In place of calculations or measurements, all entries below give a machine-learned model's estimate of what the named method would yield. Some random noise has been added.

We report the ML-predicted r2SCAN+rVV10 relaxed work of separation (impurity left on the energetically preferred surface) for TiN(001) on Nb2O5(111) (B-type pentoxide structure) with 7.9e14 N atoms per square centimetre trapped beneath the film (remark: this method failed a lab check: a work of adhesion's change between two substrates) as 0.9 J/m².
Within ML-predicted r2SCAN, the work of separation after relaxation for the interface between In(101) and Mo-ended CuAl2-type Mo2B(001) containing F at 3.3 atoms per nm² (remark: not checked against measurements) comes to 1.6 J/m².
The predicted relaxed separation work (lower of the values for leaving the impurity on the film or on the substrate) for the In(101)/N-ended tungsten carbide-type TaN(0001) junction incorporating 1.0e15 atoms/cm² of Al (remark: not checked against measurements), using ML-predicted r2SCAN, is 1.42 J/m².
Next is the Cu(111)/N-ended tungsten carbide-type TaN(10-12) interface after the addition of 0.50 ML of F (remark: not checked against measurements), where ML-predicted r2SCAN puts the work of adhesion (energy per area to part the interface into relaxed surfaces, leaving the impurity where the energy is lower) at 0.1 J/m2.
Within the ML-predicted r2SCAN+rVV10 approximation, the separation energy per unit area (after relaxation, impurity kept on the side that minimizes the energy) for Sn(100) on Ta-ended aluminium diboride-type TaB2(0001) with an amount of Ti equivalent to 0.60 ML trapped beneath the film (remark: this method has passed no lab check, and failed one on pairs that react) takes the value about 4.1 J/m².
Using ML-predicted r2SCAN+rVV10, we find that the relaxed work of separation for Au(001) deposited over S at a coverage of 1/2 ML on Sc2O3(110) (bixbyite structure) (remark: this method failed a lab check: a work of adhesion's change between two substrates) is 0.5 J/m².
Property: interfacial work of separation; system: rutile-type MgF2(101) coated with Tl(0001), with an amount of Si equivalent to 0.30 ML at the boundary (remark: this method failed a lab check: a work of adhesion's change between two substrates); ML-predicted r2SCAN+rVV10 value: 0.4 J/m2.
The ML-predicted r2SCAN+rVV10 data give the relaxed separation work for RuAl(110) on TiC(001) (rock salt structure) with H at a coverage of 0.58 ML where the two meet (remark: this method has passed no lab check, and failed one on pairs that react) as 1.5 J/m2.
Within the ML-predicted r2SCAN approximation, the relaxed film-substrate work of separation for CuPd(110) on VN(001) (rock salt structure) with 10.6 S atoms per square nanometre where the two meet (remark: not checked against measurements) takes the value 1.2 J/m².
For an overlayer of Ba(110) on TiC(110) (rock salt structure) with a sheet density of 3.8e14 S atoms per cm² at the buried interface (remark: not checked against measurements), ML-predicted r2SCAN gives the relaxed separation energy per unit area as 1.9 J/m².
